# Estimates from a network trained on simulations for materials that may not exist (not calculations)

* intermetallic Cr3Pd12In (P4/mmm), (101) surface plane: ML-r2SCAN meta-GGA surface energy 1.76 J/m2
* erbium gallium garnet (Er3Ga5O12), (110) surface plane: ML-r²SCAN+rVV10 surface energy 2.23 J/m2
* La2MnAl6PdC8 (R-3m), (10-11) surface: ML-r²SCAN+rVV10 surface energy 1.71 J/m2
* intermetallic La3Mn2Ni4 (P-1), (01-1) surface plane: ML-r2SCAN meta-GGA surface energy 1.07 J/m2
* lanthanum zinc chromium nitride (LaZn9Cr4N15) (Cmm2), (010) surface plane: ML-r2SCAN meta-GGA surface energy 1.13 J/m2
* BeSe2O5 (Pbcn), (001) surface plane: ML-r2SCAN meta-GGA surface energy 0.22 J/m2
* Ta10Cr6Ni3Pd2Ru9 (R-3m), (11-23) surface plane: ML-r2SCAN meta-GGA surface energy 2.79 J/m2
* Ti3NiN2 (Immm), (103) surface: ML-r2SCAN meta-GGA surface energy 1.77 J/m2
* intermetallic Nb3CoBi (Cmcm), (150) surface plane: ML-r²SCAN+rVV10 surface energy 1.71 J/m2
* intermetallic Y3Ca3RhZn2 (P-62m), (0001) surface plane: ML-r2SCAN meta-GGA surface energy 0.83 J/m2
* Zr18V12N25Cl5O5 (Cc), (001) surface plane: ML-r²SCAN+rVV10 surface energy 0.15 J/m2
* intermetallic Sc2Cd14In2Ni3 (P-6m2), (11-21) surface plane: ML-r2SCAN meta-GGA surface energy 0.79 J/m2
* intermetallic MgIn8Ga2 (Cmmm), (511) surface plane: ML-r2SCAN meta-GGA surface energy 0.40 J/m2
* Cl8Ir24Ag15Bi (Cmm2), (110) surface plane: ML-r2SCAN meta-GGA surface energy 0.74 J/m2
* Fe6PtBeSb (Cm), (11-1) surface: ML-r2SCAN meta-GGA surface energy 1.53 J/m2
* titanium niobium carbide (Ti2NbC2) (C2/c), (110) surface plane: ML-DFT (PBEsol) surface energy 2.78 J/m2